Q: What does ML-r2SCAN+rVV10 give for Cu(111) on Bi2MgO6(101) (remark: this method failed a lab check)?
A: The interfacial work of separation is 3.02 J/m².

Task: estimate the ML-r2SCAN meta-GGA result for Sr2InZn3Ti4 (P-4m2, No. 115).
Answer: bare plasma frequency ωpl 1.93 eV

Task: estimate the ML-r2SCAN meta-GGA result for Si as a dilute alloying solute in face-centered cubic platinum.
Answer: solution energy E_sol (elemental solute reference) -1.40 eV

Task: estimate the ML-r2SCAN+U+rVV10 result for a Co2InAlO6(10-12) slab (P6_3/mcm, No. 193).
Answer: surface energy σ 2.16 J/m²

Q: What does ML-HSE06 hybrid DFT give for W on Sb's site in Li3Zn2SbO6 (C2/m) (remark: further charges may be stable)?
A: The (1-/0) level relative to the valence band maximum is 4.13 eV.

Q: What does ML-r2SCAN meta-GGA give for amorphous Si0.74La0.26Ox (remark: a learned potential made the glass)?
A: The formation energy is -3.13 eV atom⁻¹.

Q: What does ML-r2SCAN meta-GGA give for Dy2CdSi2 (P4/mbm, No. 127)?
A: The room-temperature resistivity is 35.3 uOhm cm.

Task: estimate the ML-r2SCAN meta-GGA result for a MnFe3Ni2(2 0 1) slab (Cmmm, No. 65).
Answer: work function Φ 4.66 eV

Q: What does ML-r2SCAN with HSE06 band edges give for interstitial Ra in RaTh2O5 (C2/m) (in the growth that favours it most) (remark: further charges may be stable)?
A: The defect formation energy at mid-gap is 1.21 eV.

Task: estimate the ML-r2SCAN+rVV10 result for amorphous Ga0.74Si0.26Ox (remark: a learned potential made the glass).
Answer: formation energy -2.25 eV atom⁻¹

Q: What does ML-r2SCAN+rVV10 with HSE06 band edges give for V(110) on CaWO4(001) (scheelite structure)?
A: The Schottky barrier height for electrons is 1.13 eV.

Task: estimate the ML-HSE06 hybrid DFT result for antimony-site carbon (CSb) in lithium antimony hexafluoride (R-3, No. 148) (remark: further charges may be stable).
Answer: (1-/0) level relative to the valence band maximum 3.33 eV

Q: What does ML-r2SCAN+U and HSE06 give for Al2F5 (C2/c, No. 15)?
A: The static εr is 6.17.

Task: estimate the ML-r2SCAN meta-GGA result for Ti3Sr/a-Al2O3, with 2 O/nm² at the interface (remark: a learned potential made the glass).
Answer: work of separation W_sep without relaxation 2.81 J/m²

Q: What does ML-r2SCAN+rVV10 give for a neutral vacancy on the tin sublattice (VSn) in lead orthostannate (Pbam, No. 55) (under tin-rich conditions)?
A: The formation energy E_f is 8.80 eV.

Task: estimate the ML-r2SCAN with hybrid band edges result for amorphous Ta0.8La0.2O2.3 on InGaAs2 (remark: a learned potential made the glass; this method failed a lab check).
Answer: conduction band offset (Ta0.8La0.2O2.3 relative to InGaAs2) 2.26 eV

Task: estimate the ML-r2SCAN and r2SCAN+rVV10 result for CdCu4Sn2PbS8 (Pmn21).
Answer: static εr 14.5

Task: estimate the ML-r2SCAN+rVV10 result for GdAgS2 (P-3m1).
Answer: modulus of rigidity 18.8 GPa

Task: estimate the ML-r2SCAN meta-GGA result for AuBiS (Pnma, No. 62).
Answer: modulus of rigidity 9.3 GPa

Q: What does an ML model of the study of a defect (r2SCAN, against HSE06's band edges) give for a hydrogen interstitial (H_i) in Li3ReN3 (P2_1/c, No. 14) (remark: further charges may be stable)?
A: The energy of formation of the defect with the Fermi energy at the gap centre, in the growth limit that favours it is 1.23 eV.

Task: estimate the ML-r2SCAN+rVV10 result for C14H14O2 (C2, No. 5).
Answer: estimated Eg 3.27 eV

Task: estimate the ML-r2SCAN meta-GGA result for dichromium pentoxide (P2_1/c, No. 14).
Answer: high-frequency dielectric constant 4.98

Q: What does ML-r2SCAN meta-GGA give for indium(III) phosphite (P6_3/m, No. 176)?
A: The electron effective mass is 0.90 m₀.

Task: estimate the ML-r2SCAN meta-GGA result for Sc5Mn3Zn55Cr2 (C2/m).
Answer: modulus of rigidity 50 GPa

Task: estimate the ML-r2SCAN+rVV10 result for monolayer HfSe2 on TiC(100).
Answer: ideal work of separation (unrelaxed) 0.48 J/m²

Q: What does ML-r2SCAN+rVV10 with HSE06 band edges give for a hydrogen interstitial (H_i) in MgHg3S4 (P-43m, No. 215) (remark: further charges may be stable)?
A: The (0/1+) level relative to the valence band maximum is 1.35 eV.

Q: What does ML-r2SCAN meta-GGA give for Tb4RhCd (F-43m, No. 216)?
A: The bulk modulus is 64 GPa.

Q: What does ML-r2SCAN+rVV10 give for Zn(0001) bonded to rock salt-structured HfN(110) (remark: this method failed a lab check)?
A: The interfacial work of separation is 2.46 J/m².

Task: estimate the ML-r2SCAN meta-GGA result for amorphous Al–Ge–Se (30 at.% Al, 8 at.% Ge and 62 at.% Se) (remark: a learned potential made the glass).
Answer: static dielectric constant 9.5

Task: estimate the ML-HSE06 + spin-orbit coupling result for the junction between In0.625Al0.375As0.875Sb0.125 and InAlAs (75% In) (substrate: GaSb(110)) (remark: this method failed a lab check).
Answer: barrier height for holes going from In0.625Al0.375As0.875Sb0.125 to In0.75Al0.25As 0.09 eV

Q: What does ML-r2SCAN+rVV10 give for amorphous Ga0.68Si0.32Ox (remark: a learned potential made the glass)?
A: The tensile modulus is 85 GPa.

Q: What does ML-r2SCAN+U give for NaFeGe2O6 (C2/c, No. 15) (remark: without LO-TO splitting)?
A: The top zone-centre optical mode is 897 cm-1.